# ML estimates (not simulated directly)

orthorhombic Dy2ThS5 (Pnma, #62) | ML-r²SCAN | maximum polar LO phonon wavenumber 346 cm-1
orthorhombic Ba2MnGe5O12 (Cmce, #64) | ML-r2SCAN+U and HSE06 | maximum polar LO phonon wavenumber 860 cm-1
monoclinic barium zinc divanadate (P2_1/c, #14) | ML-r²SCAN | maximum polar LO phonon wavenumber 993 cm-1
Ra2Lu2Sn3Te2O6 (Pnma) | ML-r2SCAN and r2SCAN+rVV10 | maximum polar LO phonon wavenumber 695 cm-1